Machine-learning estimates, not calculations

ML-estimated r2SCAN+rVV10 predicts that C2/m AlNbO4(001) on I4/mmm Sr2ZnN2(001) has a work of separation of 0.83 J/m^2. ML-estimated r2SCAN+rVV10 predicts that Im-3m Cr(110) on P-6m2 LiPd(10-10) has a work of separation of 3.65 J/m^2. ML-estimated r2SCAN+rVV10 gives the VB (010)/CdGeAs$_2$ (101) interface (remark: this method failed a lab check: work of separation) a work of separation of 2.62 J/m^2. ML-estimated r2SCAN+rVV10 gives the Zr$_2$Se (010)/NbAs (101) interface a work of separation of 3.34 J/m^2. ML-estimated r2SCAN+rVV10 predicts that P6/mmm LaGa2(0001) on Im-3m W(100) has a work of separation of 3.98 J/m^2. ML-estimated r2SCAN+rVV10 predicts that the YZn (111)/PdCoO$_2$ (01$\bar{1}$2) interface has a work of separation of 2.98 J/m^2. ML-estimated r2SCAN+rVV10 gives the SnWO$_4$ (010)/Ba$_3$As$_2$O$_8$ (0001) interface a work of separation of 0.53 J/m^2. ML-estimated r2SCAN+rVV10 predicts that the fcc Co (100)/KBrO$_3$ (11$\bar{2}$0) interface (remark: this method failed a lab check: work of separation) has a work of separation of 3.78 J/m^2. ML-estimated r2SCAN+rVV10 gives P63/mmc La(0001) on Pm-3m HfIr3(111) a work of separation of 3.78 J/m^2. ML-estimated r2SCAN+rVV10 predicts that a CuZn (110) coating on LaOBr (001) (matlockite type) (remark: this method failed a lab check: a work of adhesion's change between two substrates) has a work of separation of 0.27 J/m^2. ML-estimated r2SCAN+rVV10 predicts that the NbAs (001)/tetragonal ZrO$_2$ (100) interface (remark: this method failed a lab check: work of separation) has a work of separation of 2.72 J/m^2. ML-estimated r2SCAN+rVV10 gives the K (110)/CaH$_2$ (001) interface (remark: this method failed a lab check: work of separation) a work of separation of 0.39 J/m^2. ML-estimated r2SCAN+rVV10 gives the RbLuSe$_2$ (10$\bar{1}$4)/InP (110) interface a work of separation of 0.65 J/m^2. ML-estimated r2SCAN+rVV10 gives the TiSi$_2$ (010) [Fddd]/LaSeF (0001) interface (remark: this method failed a lab check: work of separation) a work of separation of 1.14 J/m^2. ML-estimated r2SCAN+rVV10 gives the CuInTe$_2$ (110)/In$_4$Te$_3$ (010) interface a work of separation of 0.36 J/m^2. ML-estimated r2SCAN+rVV10 gives the FeNi$_3$ (100)/Sr$_2$ZnN$_2$ (001) interface (remark: this method failed a lab check: work of separation) a work of separation of 1.01 J/m^2. ML-estimated r2SCAN+rVV10 predicts that the TiSi$_2$ (010) [Cmcm]/YOF (01$\bar{1}$2) interface (remark: this method failed a lab check: work of separation) has a work of separation of 1.15 J/m^2. ML-estimated r2SCAN+rVV10 gives the TiGe$_2$ (001)/Al (111) interface a work of separation of 2.52 J/m^2. ML-estimated r2SCAN+rVV10 gives the Ca$_3$SnO (100)/CdO (100) interface a work of separation of 1.27 J/m^2. ML-estimated r2SCAN+rVV10 predicts that the PdGa (110)/CaSe (100) interface (remark: this method failed a lab check: work of separation) has a work of separation of 1.04 J/m^2. ML-estimated r2SCAN+rVV10 predicts that the Hf$_3$Al$_3$C$_5$ (0001)/SrCl$_2$ (111) interface (remark: this method failed a lab check: work of separation) has a work of separation of 0.73 J/m^2. ML-estimated r2SCAN+rVV10 gives the Pt$_2$Ge (11$\bar{2}$1)/InF$_3$ (01$\bar{1}$2) interface (remark: this method failed a lab check: work of separation) a work of separation of 0.79 J/m^2. ML-estimated r2SCAN+rVV10 gives the TmIn$_3$ (110)/NaI (110) interface (remark: this method failed a lab check: work of separation) a work of separation of 0.82 J/m^2. ML-estimated r2SCAN+rVV10 predicts that the Ag (111)/Ti$_5$Si$_3$ (0001) interface has a work of separation of 2.38 J/m^2.